Estimates from a network trained on simulations (not simulated directly)

[ML-DFT (r2SCAN)] Ir2SnZn3 (Cmmm): magnetization M = 0.000 Bohr magnetons per atom
[ML-r2SCAN+U] Ca2MnLaO6 (P21/c): magnetization M = 0.257 Bohr magnetons per atom
[ML-r2SCAN+rVV10] InGe3Mo4Rh8 (Fm-3m): magnetization M = 0.001 Bohr magnetons per atom
[ML-r2SCANh] Be2ZrSiN4 (Pmn21): magnetization M = 0.000 Bohr magnetons per atom
[ML-DFT (PBEsol)] La2Ru2Ni (Ima2): magnetization M = 0.000 Bohr magnetons per atom
[ML-DFT (r2SCAN)] CuCdIn4 (P4/mcc): magnetization M = 0.000 Bohr magnetons per atom
[ML-hybrid DFT (HSE06)] BaSrVNbO6 (F-43m): magnetization M = 0.000 Bohr magnetons per atom
[ML-r2SCAN+rVV10] Gd3KO (Pm-3m): magnetization M = 0.001 Bohr magnetons per atom